According to ML-r2SCAN+rVV10, RbSm2AuS4 (Cmcm, #63) has a hole mass of 0.9 m_e.
According to ML-r2SCAN+rVV10, TeC2O5 (R-3, #148) has an estimated band gap of 2.8 eV.
According to ML-r2SCAN+rVV10, Al5SnSb3Te (10-1) (P1, #1) has a surface energy of 0.7 J/m2.
At the ML-r2SCAN meta-GGA level, ScSi6GaSn5 (P-6m2) shows a formation energy of 0.0 eV/atom.
At the ML-r2SCAN+rVV10 level, amorphous Sb19Ge6Se75 (remark: a learned potential made the glass) shows a formation energy of -0.1 eV/atom.
At the ML-r2SCAN with HSE06 band edges level, interstitial Ca in Ca3Mg4O7 (Immm) (remark: further charges may be stable) shows a transition level above valence band (+1/0) of 5.4 eV.
At the ML-DD-RSH-CAM level, Ge on Ga's site in GaTi2V2Se8 (Pnn2) (remark: further charges may be stable) shows a transition level above valence band (+1/0) of 0.7 eV.
At the ML-r2SCAN+rVV10 level, 1L PtTe2 contacted by NbC(100) shows a unrelaxed work of separation of 0.9 J/m².
According to ML-r2SCAN+rVV10 with HSE06 band edges, the ScB2(10-11) (P6/mmm)/MgO(100) (Fm-3m) contact, coincidence cell 2 (remark: this method failed a lab check) has an electron barrier of 2.7 eV.
At the ML-r2SCAN+rVV10, without spin-orbit coupling, averaged at 300 K, over all directions level, BaNdCuTe3 (Cmcm, #63) shows a mean hole mass of 0.6 mₑ.
According to ML-r2SCAN meta-GGA, Sc3O4 (P2/c, #13) has a plasma frequency of 2.8 eV.
According to ML-r2SCAN meta-GGA, a neutral Li vacancy defect in LiMg4Cd4 (P-3m1, #164) (Li-rich) has a formation energy of 0.7 eV.
According to ML-r2SCAN with HSE06 band edges, a Mg atom occupying a Li lattice site in Li2Pt(IO3)6 (P3, #143) (remark: further charges may be stable) has a transition level above valence band (+1/0) of 2.3 eV.
At the ML-r2SCAN+rVV10 level, amorphous AgAsSe (atomic ratio Ag:As:Se = 25:19:56) (remark: a learned potential made the glass) shows a density of 5.8 g/cm³.
At the ML-r2SCAN and r2SCAN+rVV10 level, BaCaMgBi2 (Cmc21) shows a static dielectric constant of 18.
According to ML-r2SCAN+rVV10, Li3TaTe4 (I-42m) has a shear modulus of 5 GPa.